## ULiSbO6 (space group Pmmm, orthorhombic)
ML-r²SCAN results
hole mass: 2.11 m_e

## KRbTe3 (space group Cmc21)
ML-r2SCAN+rVV10 results
hole mass: 1.20 m_e